| crystal | symmetry | case | functional | remark | result |
|---|---|---|---|---|---|
| Sc<sub>2</sub>CF<sub>2</sub> | P-3m1 | S atom occupying a F lattice site (S<sub>F</sub>), in the growth that favours it most | ML-r2SCAN+rVV10 with HSE06 band edges | further charges may be stable | formation energy ΔE<sub>f</sub> with the Fermi level at the center of the bandgap 2.41 eV |
| CuAlO<sub>2</sub> | R-3m | C atom occupying an O lattice site (C<sub>O</sub>), in the growth that favours it most | ML-r2SCAN with HSE06 band edges | further charges may be stable | formation energy ΔE<sub>f</sub> with the Fermi level at the center of the bandgap 7.12 eV |
| BaPdTe | I4<sub>1</sub>md | Se atom occupying a Te lattice site (Se<sub>Te</sub>), in the growth that favours it most | ML-r2SCAN+rVV10 with HSE06 band edges | further charges may be stable | formation energy ΔE<sub>f</sub> with the Fermi level at the center of the bandgap 0.47 eV |
| SrGe<sub>2</sub>O<sub>4</sub> | P2<sub>1</sub>/c | Zr atom occupying a Ge lattice site (Zr<sub>Ge</sub>), in the growth that favours it most | ML-r2SCAN with HSE06 band edges | further charges may be stable | formation energy ΔE<sub>f</sub> with the Fermi level at the center of the bandgap 1.62 eV |
| Rb2Ag4O3 | C2/m | interstitial Ag, in the growth that favours it most | ML-r2SCAN with HSE06 band edges | further charges may be stable | formation energy ΔE<sub>f</sub> with the Fermi level at the center of the bandgap 1.09 eV |
| ordered Hf<sub>0.5</sub>Zr<sub>0.5</sub>O<sub>2</sub> | P-1 | Al atom occupying a Zr lattice site (Al<sub>Zr</sub>), in the growth that favours it most | ML-r2SCAN with HSE06 band edges | further charges may be stable | formation energy ΔE<sub>f</sub> with the Fermi level at the center of the bandgap 1.17 eV |
| Rb2YSbSe2S2 | R-3m | S vacancy, in the growth that favours it most | ML-r2SCAN with HSE06 band edges | further charges may be stable | formation energy ΔE<sub>f</sub> with the Fermi level at the center of the bandgap 1.64 eV |
| Sr2YBiCu2O7 | No. 46 | O vacancy (V_O), in the growth that favours it most | ML-r2SCAN with HSE06 band edges | further charges may be stable | formation energy ΔE<sub>f</sub> with the Fermi level at the center of the bandgap 1.12 eV |
| PdSi<sub>64</sub> | P-43m | interstitial Fe atom (Fe<sub>i</sub>) | an ML model of the study of a defect (r2SCAN, against HSE06's band edges) | further charges may be stable | E<sub>f</sub>(defect) at E<sub>F</sub> = (E<sub>V</sub> + E<sub>C</sub>)/2 for the most favorable chemical potentials 2.20 eV |
| GeSi8C9 | P31m | Ta on C's site, in the growth that favours it most | ML-r2SCAN with HSE06 band edges | further charges may be stable | formation energy ΔE<sub>f</sub> with the Fermi level at the center of the bandgap 6.56 eV |
| ordered Mg<sub>0.5</sub>Hg<sub>0.5</sub>S | R3m | Hg monovacancy (V<sub>Hg</sub>), in the growth that favours it most | ML-r2SCAN+rVV10 with HSE06 band edges | further charges may be stable | formation energy ΔE<sub>f</sub> with the Fermi level at the center of the bandgap 2.01 eV |
| BaGeS3 | Pnma | Sr on Ba's site, in the growth that favours it most | ML-r2SCAN+rVV10 with HSE06 band edges | further charges may be stable | formation energy ΔE<sub>f</sub> with the Fermi level at the center of the bandgap 0.07 eV |
| YF<sub>3</sub> | P6<sub>3</sub>/m | O atom occupying a F lattice site (O<sub>F</sub>), in the growth that favours it most | ML-r2SCAN with HSE06 band edges | further charges may be stable | formation energy ΔE<sub>f</sub> with the Fermi level at the center of the bandgap 0.75 eV |
| Y<sub>3</sub>InTe<sub>6</sub> | Cmc2<sub>1</sub> | Te monovacancy (V<sub>Te</sub>), in the growth that favours it most | ML-r2SCAN with HSE06 band edges | further charges may be stable | formation energy ΔE<sub>f</sub> with the Fermi level at the center of the bandgap 1.61 eV |
| Cu<sub>2</sub>ZnSiSe<sub>3</sub>S | Cm | Ge atom occupying a Si lattice site (Ge<sub>Si</sub>), in the growth that favours it most | ML-r2SCAN with HSE06 band edges | further charges may be stable | formation energy ΔE<sub>f</sub> with the Fermi level at the center of the bandgap 0.23 eV |
| Sr2TiO4 | P21/c | K on Sr's site, in the growth that favours it most | ML-r2SCAN with HSE06 band edges | further charges may be stable | formation energy ΔE<sub>f</sub> with the Fermi level at the center of the bandgap -0.30 eV |